Estimated by a model fitted to DFT

[ML-HSE06] β-silicon nitride, cadmium–vacancy complex (Cd_Si–V_N): binding energy (positive if they attract) (between neutral defects) = 5.16 eV
[estimated HSE06] ZB gallium arsenide, chlorine–scandium complex (Cl_As–Sc_Ga): binding energy (positive if they attract) (Cl_As(+2) + Sc_Ga(0) → Cl_As–Sc_Ga(+2)) = 0.38 eV
[ML-HSE06] boron nitride in F-43m, cubic, yttrium–sodium complex (Y_B–Na_i): binding energy (positive if they attract) (Y_B(0) + Na_i(0) + e⁻ → Y_B–Na_i(-1)) = 1.15 eV
[surrogate HSE06] ordered Hf0.5Zr0.5O2 in Pc, monoclinic, gallium–chromium complex (Ga_Hf–Cr_i), ordered alloy phase (remark: shallow levels aren't counted): transition level above valence band (+3/+2) = 1.57 eV
[ML-predicted HSE06] cubic aluminum arsenide, tantalum–hydrogen complex (Ta_Al–H_i): binding energy (positive if they attract) (between neutral defects) = 1.78 eV
[surrogate r2SCAN] SiC in F-43m, As migration by the interstitial mechanism, 3C, charge +2: migration barrier = 2.74 eV
[ML-estimated r2SCAN] diamond-cubic germanium, manganese diffusing interstitially, +1 charge state: migration barrier = 0.36 eV
[ML-HSE06] diamond cubic silicon, boron–gallium complex (B_Si–Ga_Si) (remark: shallow levels aren't counted): transition level above valence band (-1/-2) = 0.44 eV
[surrogate HSE06] anatase TiO2 in I41/amd, In on Ti's site next to interstitial H: binding energy (positive if they attract) (In_Ti(0) + H_i(+1) → In_Ti–H_i(+1)) = 0.07 eV
[ML-estimated HSE06] α-quartz germanium dioxide in P3121, trigonal, sulfur–silicon complex (S_O–Si_Ge) (remark: shallow levels aren't counted): transition level below conduction band (+1/0) = 3.72 eV
[ML-estimated r2SCAN] fcc silver, vacancy-mediated palladium diffusion on the silver sublattice: migration barrier = 0.74 eV
[ML-HSE06] cubic boron arsenide, arsenic–fluorine complex (As_B–F_As): binding energy (positive if they attract) (between neutral defects) = 3.41 eV
[ML-predicted HSE06] Cu2O in Pn-3m, Ge on Cu's site next to Ge on Cu's site: binding energy (positive if they attract) (Fermi level at the conduction band's bottom) = 0.12 eV
[estimated HSE06] monoclinic zirconia in P21/c, monoclinic, nitrogen–rhenium complex (N_O–Re_Zr): binding energy (positive if they attract) (Fermi level at the host's own trapped hole's level) = -2.27 eV
[surrogate HSE06] β-gallium oxide, fluorine–lanthanum complex (F_O–La_Ga): binding energy (positive if they attract) (F_O(+1) + La_Ga(0) → F_O–La_Ga(+1)) = 0.25 eV
[ML-r2SCAN] GaSb in F-43m, La migration by the interstitial mechanism, zinc-blende, charge +3: migration barrier = 1.28 eV
[ML-estimated HSE06] zinc-blende indium phosphide, calcium–vacancy complex (Ca_In–V_In): binding energy (positive if they attract) (Ca_In(-1) + v_In(0) → Ca_In–v_In(-1)) = 0.52 eV
[ML-HSE06] 2H-molybdenum disulfide, tungsten–nickel complex (W_Mo–Ni_i): binding energy (positive if they attract) (between neutral defects) = -0.05 eV
[ML-HSE06] rhombohedral perovskite lanthanum aluminate, boron–zirconium complex (B_Al–Zr_Al) (remark: shallow levels aren't counted): transition level above valence band (+3/+2) = 0.08 eV
[ML-estimated r2SCAN] zinc-blende cadmium telluride, vacancy-mediated hafnium diffusion on the cadmium sublattice, neutral: migration barrier = 1.6 eV
[estimated HSE06] bixbyite In2O3 in Ia-3, Be on In's site next to Ge on In's site: binding energy (positive if they attract) (Fermi level at the conduction band's bottom) = 0.44 eV
[surrogate HSE06] wurtzite gallium nitride, iron–nickel complex (Fe_Ga–Ni_i) (remark: shallow levels aren't counted): transition level above valence band (0/-1) = 2.63 eV
[ML-predicted HSE06] IGZO in P2/m, monoclinic, sodium–scandium complex (Na_Zn–Sc_Ga), ordered alloy phase: binding energy (positive if they attract) (Na_Zn(0) + Sc_Ga(0) → Na_Zn–Sc_Ga(0)) = 0.02 eV
[estimated HSE06] calcium fluoride in Fm-3m, cubic, tin–cobalt complex (Sn_Ca–Co_i) (remark: shallow levels aren't counted): transition level above valence band (0/-1) = 7.83 eV